SrTm2O4 (Cmcm), O migration by the interstitial mechanism, charge: -2, path: the easiest
functional: ML-HSE06 on a learned potential's paths
migration barrier: 0.4 eV